formula	space group	theory	Young's modulus (Y) [GPa]
magnesium metasilicate (MgSiO$_{3}$)	#70	ML-DFT-r2SCAN	175
Cs2MgBr4	I4/mmm	ML-DFT-r2SCAN	18.9
BaOs$_{2}$	#194	ML-DFT-r2SCAN	60
GaTaTm	#189	ML-r2SCAN+rVV10	147
Al$_{3}$In$_{2}$LaO$_{12}$Th$_{2}$	#146	ML-r2SCAN+U	251
Ba$_{3}$N$_{4}$Si$_{2}$	#74	ML-DFT-r2SCAN	74
H$_{2}$Mg$_{4}$Mo$_{2}$N$_{10}$W$_{3}$	#2	ML-r2SCAN+rVV10	374
MgNiO$_{4}$Zr	#91	ML-r2SCAN+U	172
Al$_{3}$GaTe$_{8}$Zn$_{2}$	#166	ML-r2SCAN+rVV10	66
Au$_{2}$S$_{4}$SiZn	#121	ML-DFT-r2SCAN	57
ordered YIn$_{0.25}$Ga$_{2.75}$	#139	ML-DFT-r2SCAN	97
Ba2GaSbO6	P21/c	ML-DFT-r2SCAN	202